Estimates for ideal, clean interfaces

ML-estimated r2SCAN+rVV10 predicts that a film of Th (100) on LaMg (110) has a work of separation of 1.76 J/m2.

ML-estimated r2SCAN+rVV10 predicts that a film of NbSi<sub>2</sub> (0001) on InAs (111)A (remark: this method failed a lab check: work of separation) has a work of separation of 1.69 J/m2.

ML-estimated r2SCAN+rVV10 predicts that I-43d Cu15Si4(110) on P-6m2 MoP(0001) has a work of separation of 4.17 J/m2.

ML-estimated r2SCAN+rVV10 predicts that a film of CuFeO<sub>2</sub> (01-12) on monoclinic Ga<sub>2</sub>O<sub>3</sub> (100) has a work of separation of 1.69 J/m2.

ML-estimated r2SCAN+rVV10 predicts that a film of PtSe<sub>2</sub> (0001) on Nb<sub>21</sub>S<sub>8</sub> (100) has a work of separation of 1.74 J/m2.

ML-estimated r2SCAN+rVV10 predicts that a film of SrTl (110) on LaGaO<sub>3</sub> (100) (remark: this method failed a lab check: work of separation) has a work of separation of 1.59 J/m2.

ML-estimated r2SCAN+rVV10 predicts that Fm-3m Ag(110) on P3221 SiO2(10-10) (remark: this method failed a lab check: work of separation) has a work of separation of 1.43 J/m2.

ML-estimated r2SCAN+rVV10 predicts that Fm-3m Co2MnSi(111) on Pnma NiSi(001) has a work of separation of 4.31 J/m2.

ML-estimated r2SCAN+rVV10 predicts that I4/m Nb5Te4(110) on Fm-3m Pb(110) has a work of separation of 0.61 J/m2.

ML-estimated r2SCAN+rVV10 predicts that I4/m Ta4N5(100) on Fm-3m PbS(100) (remark: this method failed a lab check: work of separation) has a work of separation of 1.75 J/m2.

ML-estimated r2SCAN+rVV10 predicts that P42/mnm TaO2(110) on P6/mmm MgB2(10-11) has a work of separation of 1.71 J/m2.

ML-estimated r2SCAN+rVV10 gives a film of NiAl (110) on CaGa<sub>4</sub>O<sub>7</sub> (110) (remark: this method failed a lab check: work of separation) a work of separation of 1.97 J/m2.

ML-estimated r2SCAN+rVV10 predicts that a film of MnGa (001) on GaAs (110) (remark: this method failed a lab check: work of separation) has a work of separation of 2.26 J/m2.

ML-estimated r2SCAN+rVV10 gives a film of Pd<sub>2</sub>B (101) on YGe (001) a work of separation of 2.49 J/m2.

ML-estimated r2SCAN+rVV10 gives a film of FeNi (101) on CuS (0001) a work of separation of 2.7 J/m2.

ML-estimated r2SCAN+rVV10 predicts that a film of Ru<sub>2</sub>Si (010) on ErNiSb (110) (remark: this method failed a lab check: work of separation) has a work of separation of 3.19 J/m2.